Approximate values: calculated results with some random noise added.

Approximate HSE06 | F on O's site next to a vacancy of Mg in MgO (Fm-3m) | pairing energy for neutral defects (positive means attraction) | 7.14 eV
With approximate HSE06, the (-1/0) thermodynamic transition level below the conduction band edge for Al on Si's site next to Y on Zr's site in ZrSiO4 (I41/amd) is about 6.42 eV.
The approximate r2SCAN data give the grain boundary segregation free energy for the Cu host with Mo solute at T = 750 K as -0.39 eV.
Next is MgF2(100) deposited on InS(010), where approximate r2SCAN+rVV10 puts the work of separation at 1.23 J/m2.
For a system consisting of P4/nmm NdSF(001) on P-4m2 HgCdTe2(001) [zincblende (100)] (remark: 4f levels left out), the approximate r2SCAN+rVV10 with HSE06 band edges CBO (NdSF − HgCdTe2) is 0.36 eV.
Within the approximate r2SCAN approximation, the ΔE_seg (deepest site) for the W host with Mn solute at T = 400 K takes the value about -1.2 eV.
Note that the approximate r2SCAN+rVV10 with HSE06 band edges VBO (MoSi2N4 − MoTeS) for 1L-MoTeS/1L-MoSi2N4 (remark: this method failed a lab check: barrier for holes) is -0.26 eV.
The migration barrier in all three dimensions that approximate r2SCAN assigns to vacancy-mediated niobium diffusion on the platinum sublattice in fcc platinum (Fm-3m) (remark: The lowest form has the vacancy as far from the guest as the definition allows, so they may repel, and be kept together only by the definition) is about 2.58 eV.
With approximate HSE06, the pairing energy for neutral defects (positive means attraction) for the F_i–La_Hf pair in monoclinic hafnium oxide (remark: the host may rearrange around La_Hf–F_i(0); the host may rearrange around F_i(0); F_i can rearrange into a lower defect) is about 2.45 eV.
Approximate HSE06 puts the (0/+1) thermodynamic transition level below the conduction band edge for Al on Si's site next to Pt on Si's site in diamond cubic Si (Fd-3m) at 0.89 eV.
We report the approximate HSE06 metastable (+5/+6) thermodynamic transition level below the conduction band edge for the Hf_In–C_O pair in bixbyite indium oxide (Ia-3) (remark: the host may rearrange around C_O–Hf_In(+5); C_O–Hf_In(+5) may not be converged) as 1.53 eV.
System: a film of Ti2AlC(0001) on orthorhombic BiVO4(010) (remark: this method failed a lab check: a barrier's change between two metals on one substrate); functional: approximate r2SCAN+rVV10 with HSE06 band edges; hole barrier height: 3.30 eV.
At the approximate r2SCAN level, the migration barrier in all three dimensions for Co migration by the vacancy mechanism in Ag (Fm-3m, fcc, on Ag's site, paired with a vacancy of Ag) is 0.65 eV.
Note that the approximate r2SCAN energy change on moving the impurity from the interior of GaAs to the interior of In0.25Ga0.75As for In0.25Ga0.75As on GaAs(001) with F incorporated interstitially at the interface (sheet concentration of 1.56×10¹⁴ atoms/cm²) is -0.29 eV.
The value we adopt for the approximate HSE06 migration barrier in all three dimensions of La_i diffusion in bixbyite yttrium oxide (Ia-3, q = +3) is 2.12 eV.
Q: What is the approximate r2SCAN+rVV10 with HSE06 band edges VBO (YOBr − MgI2) for 1L-MgI2/1L-YOBr (remark: this method failed a lab check: barrier for holes)? A: about -1.38 eV.
The predicted pairing energy for neutral defects (positive means attraction) for Na on Cd's site next to a vacancy of Cd in zinc-blende CdTe (F-43m), using approximate HSE06, is 0.65 eV.
With exchange and correlation described by approximate HSE06 + spin-orbit coupling, the VBO (Si0.21875Ge0.78125 − Ge) for Si0.21875Ge0.78125/Ge on Si0.21875Ge0.78125(110) is about -0.42 eV.
